Al1 La3 O6 (space group Cmc2_1), F-for-O substitution (F_O), optimal growth conditions for forming the defect by ML-r2SCAN with HSE06 band edges (remark: further charges may be stable) -> formation energy with Fermi level in mid gap -0.97 eV
Al1 Bi1 Te3 (space group P2_1/m), Be at an interstitial site (Be_i) by an ML model of the study of a defect (r2SCAN+rVV10, against HSE06's band edges) (remark: further charges may be stable) -> defect's formation energy in mid-gap, under the growth that favours it 1.19 eV
B7AlAs8 (space group F-43m), As on B's site, in the growth that favours it most by ML-r2SCAN with HSE06 band edges (remark: further charges may be stable) -> formation energy with Fermi level in mid gap 2.69 eV
O6 Sr3 W1 (space group R-3), F-for-O substitution (F_O), optimal growth conditions for forming the defect by ML-r2SCAN with HSE06 band edges (remark: further charges may be stable) -> formation energy with Fermi level in mid gap -0.57 eV
Mg1 O9 P3 Rb1 (space group P-6c2), Mg on the Rb site (Mg_Rb), optimal growth conditions for forming the defect by ML-r2SCAN with HSE06 band edges (remark: further charges may be stable) -> formation energy with Fermi level in mid gap 2.39 eV
Be1 Se2 Zn1 (space group I-42d), H at an interstitial site (H_i), optimal growth conditions for forming the defect by ML-r2SCAN with HSE06 band edges (remark: further charges may be stable) -> formation energy with Fermi level in mid gap 2.27 eV
Al1 In3 Sb4 (space group I-42m), O-for-Sb substitution (O_Sb), optimal growth conditions for forming the defect by ML-r2SCAN+rVV10 with HSE06 band edges (remark: further charges may be stable) -> formation energy with Fermi level in mid gap 3.58 eV
Ag2 As3 Li7 (space group Cc), H at an interstitial site (H_i) by an ML model of the study of a defect (r2SCAN+rVV10, against HSE06's band edges) (remark: further charges may be stable) -> defect's formation energy in mid-gap, under the growth that favours it 1.28 eV
Ag2 Ge1 S4 Zn1 (space group I-4), C-for-S substitution (C_S), optimal growth conditions for forming the defect by ML-r2SCAN with HSE06 band edges (remark: further charges may be stable) -> formation energy with Fermi level in mid gap 4.22 eV
La2MgZnTe5 (space group Cmc21), interstitial N, in the growth that favours it most by ML-r2SCAN+rVV10 with HSE06 band edges (remark: further charges may be stable) -> formation energy with Fermi level in mid gap 2.73 eV
Ba4 Hf1 N4 (space group P-1), Cl at an interstitial site (Cl_i) by an ML model of the study of a defect (r2SCAN, against HSE06's band edges) (remark: further charges may be stable) -> defect's formation energy in mid-gap, under the growth that favours it 2.47 eV
Al2 S4 Zn1 (space group Pm), Al on the Zn site (Al_Zn), optimal growth conditions for forming the defect by ML-r2SCAN+rVV10 with HSE06 band edges (remark: further charges may be stable) -> formation energy with Fermi level in mid gap -0.25 eV